Estimates from a network trained on simulations (not first-principles results):

We ran ML-r2SCAN+rVV10 on In2 Se5 Sr2 (P-3m1, #164) and found that its E_f is -1.36 eV atom⁻¹. We ran an ML model of a dielectric-dependent hybrid + SOC on a LaGaO3/KNb0.75Ta0.25O3 heterostructure, coherently strained to (001)-oriented YScO3 (remark: this method failed a lab check) and found that its conduction-band edge of KTa0.25Nb0.75O3 above that of LaGaO3 is -2.53 eV. When amorphous Ge50Te20Se16S14 is calculated with ML-r2SCAN with HSE06's shift (remark: a learned potential made the glass; this method failed a lab check), the predicted optical band gap (Tauc) is 0.58 eV. When ordered Hf0.2Ti0.8Se2 (P-3m1, #164) is calculated with ML-HSE06, the predicted bandgap is 0.00 eV. When HfSi23O48 (C2/m) is calculated with ML-r²SCAN (remark: without LO-TO splitting), the highest phonon wavenumber at q = 0 (without LO–TO splitting) is 1240 cm^-1. When O48 Pb8 Si1 Ti15 (I-4, #82) is calculated with ML-r²SCAN, the high-frequency dielectric constant is 6.42. We ran ML-PBEsol + SOC on ordered Ti0.125Zr0.875 (P4/mmm, #123) and found that its electrical resistivity at 300 K is 65 uOhm cm. When amorphous SiO2-ZnO-GeO2 (molar ratio 78:17:5) is calculated with ML-r²SCAN (remark: a learned potential made the glass), the low-frequency dielectric constant is 4.79. We ran ML-r2SCAN with HSE06 band edges on the W5Si3–β-Ga2O3 (100) interface (remark: this method failed a lab check) and found that its n-type barrier height is 0.46 eV. When a (103)-oriented surface of Cu1 Ti1 Zr4 (P4/mmm, #123) is calculated with ML-RPBE, the DFT (RPBE) adsorption energy for C* is 0.07 eV. We ran ML-r2SCAN, quasi-harmonic to first order on Si1 Ta1 (P2_13, #198) and found that its αV/3 at room temperature (r2SCAN) is 6.3 ppm/K. We ran ML-PBEsol+U on Mn3 O19 P4 Sn2 Y1 (P2_1/m, #11) and found that its static relative permittivity is 9.8. When a PbTiO3/Pb0.5Sr0.5ZrO3 heterostructure, coherently strained to (001)-oriented Sr0.5Pb0.5Zr0.5Sn0.5O3 is calculated with an ML model of a dielectric-dependent hybrid + SOC (remark: this method failed a lab check), the valence-band edge of PbTiO3 above that of Sr0.5Pb0.5ZrO3 is 0.15 eV. We ran ML-r²SCAN on Ga1 La1 O6 Y2 (Cm, #8) and found that its predicted bandgap is 4.11 eV. We ran ML-r2SCAN+rVV10 on a Fm-3m Au (100)/I-42d CuPN2 (101) stack (remark: this method failed a lab check) and found that its ideal work of separation (W_sep) is 1.80 J m⁻². We ran ML-r2SCAN+rVV10 with HSE06 band edges on P4/nmm BiOI (001) on top of I-42d AgAlS2 (101) and found that its valence-band edge of BiOI above that of AgAlS2 is -0.74 eV. When an amorphous SiO2/HfO2 gate stack with 75% Ba–25% Ho oxide dipole layer is calculated with ML-r²SCAN (remark: a learned potential made the glass; this method failed a lab check; the HfO2 is largely crystalline), the threshold voltage shift ΔVth is -1.149 V. When crystalline CaNiN2/a-SiO2 is calculated with ML-r²SCAN (remark: a learned potential made the glass), the work of separation with slabs frozen at the interface geometry is 1.51 J m⁻². When the TiAl2–6H-SiC (000-1) interface is calculated with ML-r2SCAN with HSE06 band edges (remark: this method failed a lab check), the n-type barrier height is 1.39 eV. When NaGdGeO4 (Pnma) is calculated with ML-HSE06, the high-frequency dielectric constant is 3.00. When amorphous C48Si19H25N8 at 2.309 g/cm³ is calculated with ML-r2SCAN+rVV10 (remark: a learned potential made the glass), the formation energy E_f is 0.09 eV atom⁻¹. We ran ML-HSE06 + SOC on a Cd0.6875Zn0.3125Se/In0.3125Al0.6875As0.5P0.5 heterostructure, coherently strained to (001)-oriented InP (remark: this method failed a lab check) and found that its valence-band edge of Zn0.3125Cd0.6875Se above that of In0.3125Al0.6875As0.5P0.5 is -0.43 eV. When a neutral vacant O site in B1 Gd1 O9 Y4 (C2/m, #12) (O-rich limit) is calculated with ML-r²SCAN, the defect formation energy is 6.46 eV. When La1 Rb1 S2 (R-3m, #166) is calculated with ML-r2SCAN+rVV10 (remark: without LO-TO splitting), the highest phonon wavenumber at q = 0 (without LO–TO splitting) is 252 cm^-1.